At the ML-r²SCAN level, Hf₄Zr₅Sc₂ [Imm2, No. 44] shows a 13 component of the elastic stiffness tensor in Voigt notation of 55 GPa.